ferroelectric orthorhombic HfO2(100) with a cubic Cu3Au(100) overlayer | ML-r2SCAN+rVV10 (remark: this method failed a lab check) | W_sep 1.3 J/m^2
Zr3RuO8 (space group I-42m), bromine-on-oxygen substitution | ML-r2SCAN with HSE06 band edges (remark: further charges may be stable) | donor level (+/0) above Ev 2.1 eV
Sr8IrPd4Ru (space group Fm-3m) | ML-r2SCAN meta-GGA | E_f -0.3 eV atom⁻¹
Ba6N2Te3 (space group I4/mmm) | ML-r2SCAN+rVV10 | modulus of rigidity 18 GPa
TiN(001) bonded to Ta2O5(111) | ML-r2SCAN+rVV10 (remark: this method failed a lab check) | W_sep 1.3 J/m^2
Ta2Ti2VFeO12 (space group C2) | ML-r2SCAN meta-GGA | effective hole mass 23 m0
In0.5625Ga0.4375As/In0.1875Al0.8125As on In0.625Al0.375As(001) | ML-HSE06 + spin-orbit coupling (remark: this method failed a lab check) | barrier height for electrons going from the first layer to the second layer 0.8 eV
P4/mmm Ba2Nb5O9(001) on C2/m Gd3BiO3(20-1) | ML-r2SCAN+rVV10 with HSE06 band edges (remark: this method failed a lab check; 4f levels left out) | n-SBH 0.9 eV
Pb4SiSe6 (space group Cc) | ML-r2SCAN+rVV10 | effective hole mass 1.2 m0
YRhPd2B (space group P4/mmm) | ML-r2SCAN meta-GGA | ωp 3.9 eV
(210)-oriented Ca2Mg surface (space group Pnma) | ML-GGA-PBEsol | electron work function 3.1 eV
amorphous Se0.65S0.19Sn0.16 | ML-r2SCAN meta-GGA (remark: a learned potential made the glass) | εs 9
Ti2IrS6 (space group C2/m) | ML-r2SCAN+rVV10 | E_f -1.1 eV atom⁻¹
Al4CO4 (space group Cmc21), nitrogen-on-oxygen substitution | ML-r2SCAN with HSE06 band edges (remark: further charges may be stable) | donor level (+/0) above Ev 0.6 eV
(100)-oriented Lu2PtO4 surface (space group Cmce) | ML-r2SCAN meta-GGA | ionization potential (IP) 5.0 eV
C10H12PbN3O6 (space group P-1) | ML-r2SCAN+rVV10 | predicted band gap 3.2 eV